Estimates for ideal, clean interfaces

According to ML-estimated r2SCAN+rVV10, Ir(001) on LaInO3(001) (orthorhombic perovskite structure) (remark: this method failed a lab check: a work of adhesion's change between two substrates) has an interfacial work of separation of 2.2 J m-2.

According to ML-estimated r2SCAN+rVV10, ZrS(001) on a PdCoO<sub>2</sub>(0001) substrate has an interfacial work of separation of 2.8 J m-2.

According to ML-estimated r2SCAN+rVV10, CuS<sub>2</sub>(100) on a ScSb(100) substrate has an interfacial work of separation of 1.1 J m-2.

At the ML-estimated r2SCAN+rVV10 level, Sr(10-10) on an Ir(111) substrate shows an interfacial work of separation of 3 J m-2.

According to ML-estimated r2SCAN+rVV10, FeRh(110) on an Ag(111) substrate has an interfacial work of separation of 2.6 J m-2.

At the ML-estimated r2SCAN+rVV10 level, Nb<sub>2</sub>AlC(0001) on an YGa<sub>2</sub>(11-20) substrate shows an interfacial work of separation of 3.6 J m-2.

At the ML-estimated r2SCAN+rVV10 level, Ir(001) in contact with TiSi(210) (remark: this method has passed no lab check, and failed one on pairs that react) shows an interfacial work of separation of 5.2 J m-2.

At the ML-estimated r2SCAN+rVV10 level, Ru(0001) on a LaCuO<sub>2</sub>(01-12) substrate (remark: this method failed a lab check: work of separation) shows an interfacial work of separation of 1.6 J m-2.